Machine-learning estimates, not calculations

| Formula | Method | Remark | Work of separation [J/m2] |
|---|---|---|---|
| TaC(100) [Fm-3m]/As2S3(010) [P21/c] interface | ML-predicted r²SCAN+rVV10 | this method failed a lab check: work of separation | 0.59 |
| LaMg3(111) [Fm-3m]/ScSi(111) [Cmcm] interface | ML-predicted r²SCAN+rVV10 | - | 1.8 |
| CaCd2P2(10-11) [P-3m1]/SiO2(100) [P41212] interface | ML-predicted r²SCAN+rVV10 | - | 1.84 |
| V3Si(100) [Pm-3n]/PrOCl(001) [P4/nmm] interface | ML-predicted r²SCAN+rVV10 | this method failed a lab check: work of separation | 0.65 |
| P63/mmc Ta2GaC(0001) on Im-3m Li(100) | ML-predicted r²SCAN+rVV10 | - | 2.39 |
| TiGa3(001) [I4/mmm]/PbSb2O6(10-12) [P-31m] interface | ML-predicted r²SCAN+rVV10 | this method failed a lab check: work of separation | 2.37 |
| Pm-3m AuZn(100) on P-421m BaTe3(001) | ML-predicted r²SCAN+rVV10 | this method failed a lab check: work of separation | 1 |
| Y5Ge3(10-10) [P63/mcm]/MgPd(110) [Pm-3m] interface | ML-predicted r²SCAN+rVV10 | - | 2.41 |
| Pnma NiGe(101) on Fd-3m ZrW2(110) | ML-predicted r²SCAN+rVV10 | - | 4.26 |
| MgCu2(100) [Fd-3m]/Sr2Si(100) [Pnma] interface | ML-predicted r²SCAN+rVV10 | this method failed a lab check: work of separation | 1.82 |
| RbCl(100) [Fm-3m]/Li3Sb(100) [Fm-3m] interface | ML-predicted r²SCAN+rVV10 | - | 0.65 |
| Pm-3m LaCd(100) on Pm-3m NbRh3(110) | ML-predicted r²SCAN+rVV10 | - | 4.23 |
| CuPd(110) on V-ended SrVO3(001) (cubic perovskite structure) | ML-predicted r²SCAN+rVV10 | this method has passed no lab check, and failed one on pairs that react | 1.47 |
| TiTc(110) [Pm-3m]/BaAg5(10-10) [P6/mmm] interface | ML-predicted r²SCAN+rVV10 | - | 2.4 |
| InSe(0001) [P-6m2]/CaMg2Bi2(0001) [P-3m1] interface | ML-predicted r²SCAN+rVV10 | - | 0.33 |
| TaNi2(110) [I4/mmm]/ZnS(110) [F-43m] interface | ML-predicted r²SCAN+rVV10 | this method failed a lab check: work of separation | 1.95 |
| VB(010) [Cmcm]/PrPt2(111) [Fd-3m] interface | ML-predicted r²SCAN+rVV10 | - | 3.74 |
| Pm-3m TiRu(100) on Pm-3n Nb3Pt(111) | ML-predicted r²SCAN+rVV10 | - | 4.75 |
| Au(111) [Fm-3m]/Cd2GeAs4(001) [Pnma] interface | ML-predicted r²SCAN+rVV10 | this method failed a lab check: work of separation | 1.2 |
| W2C(111) [Pbcn]/TaB2(10-12) [P6/mmm] interface | ML-predicted r²SCAN+rVV10 | - | 4.65 |
| Fm-3m ZrN(100) on P4/mmm NbIr(100) | ML-predicted r²SCAN+rVV10 | - | 3.4 |
| Ce(001)/YF3(001) | ML-predicted r²SCAN+rVV10 | this method failed a lab check: a work of adhesion's change between two substrates | 1.28 |
| Y2BiO2(001) [I4/mmm]/NbIr3(111) [Pm-3m] interface | ML-predicted r²SCAN+rVV10 | - | 3.1 |
| SbI3(0001) [R-3]/GeO2(110) [P42/mnm] interface | ML-predicted r²SCAN+rVV10 | - | 0.25 |